Predictions of a model fitted to DFT for possibly hypothetical materials:

When Y$_{2}$Pd$_{4}$CuGa$_{3}$ [P$\bar{4}$m2] is calculated with ML-DFT (r2SCAN), the reflectance at 550 nm is 56.7 %.
We ran ML-DFT (r2SCAN) on K2Ta9Cd [P4/mmm] and found that its reflectance at 550 nm is 48.3 %.
When Ta7Ti14MnAl [R-3] is calculated with ML-DFT (r2SCAN), the reflectance at 550 nm is 56.3 %.
When Y2ScRu3 [P4/mmm] is calculated with ML-DFT (r2SCAN), the reflectance at 550 nm is 42.1 %.
When La$_{3}$Ti$_{2}$Si$_{3}$ [Cmcm] is calculated with ML-DFT (r2SCAN), the reflectance at 550 nm is 48.4 %.
When Ni5PtFe2 [Cmmm] is calculated with ML-DFT (r2SCAN), the reflectance at 550 nm is 67.1 %.
We ran ML-DFT (r2SCAN) on Rh$_{2}$Pd$_{5}$Sb$_{2}$ [P4/mmm] and found that its reflectance at 550 nm is 62.9 %.
When Ag$_{5}$GeTe$_{6}$ [Imm2] is calculated with ML-r2SCAN+rVV10, the reflectance at 550 nm is 27.5 %.
We ran ML-DFT (r2SCAN) on Heusler TbPd₂Sn and found that its reflectance at 550 nm is 51.2 %.
We ran ML-DFT (r2SCAN) on SrLaRh$_{2}$ [Pmc2$_{1}$] and found that its reflectance at 550 nm is 50.8 %.
When Y$_{3}$ZnInPd [P4mm] is calculated with ML-DFT (r2SCAN), the reflectance at 550 nm is 50.1 %.
When Ca$_{5}$Mg$_{3}$Mn$_{55}$Nb$_{2}$ [R$\bar{3}$m] is calculated with ML-DFT (r2SCAN), the reflectance at 550 nm is 52.0 %.
We ran ML-DFT (r2SCAN) on CaPd6Cu [P4/mmm] and found that its reflectance at 550 nm is 56.3 %.
We ran ML-DFT (r2SCAN) on AlMo$_{2}$ [Cmcm] and found that its reflectance at 550 nm is 54.2 %.
When PGe [Imm2] is calculated with ML-DFT (r2SCAN), the reflectance at 550 nm is 47.5 %.
We ran ML-DFT (r2SCAN) on Ra2Ca3Mn8Al15Pd12 [R-3m] and found that its reflectance at 550 nm is 52.1 %.
We ran ML-DFT (r2SCAN) on La$_{2}$Au$_{7}$Ti$_{12}$ [P$\bar{6}$] and found that its reflectance at 550 nm is 55.4 %.
We ran ML-r2SCAN+U on V$_{2}$Mo$_{3}$PO$_{16}$ [P31m] and found that its reflectance at 550 nm is 17.2 %.
When BaRh$_{3}$Ag$_{2}$ [P$\bar{6}$m2] is calculated with ML-DFT (r2SCAN), the reflectance at 550 nm is 59.8 %.
We ran ML-DFT (r2SCAN) on N$_{3}$InSn [P2$_{1}$/m] and found that its reflectance at 550 nm is 31.7 %.
We ran ML-DFT (r2SCAN) on NbPdPtAl [P4mm] and found that its reflectance at 550 nm is 50.9 %.
We ran ML-DFT (r2SCAN) on Mo4SiZn3 [P4/mmm] and found that its reflectance at 550 nm is 54.9 %.
We ran ML-DFT (r2SCAN) on SrFMg2 [Cmcm] and found that its reflectance at 550 nm is 58.5 %.
When BaMg$_{2}$Zn$_{2}$Sb$_{2}$ [R$\bar{3}$m] is calculated with ML-DFT (r2SCAN), the reflectance at 550 nm is 49.5 %.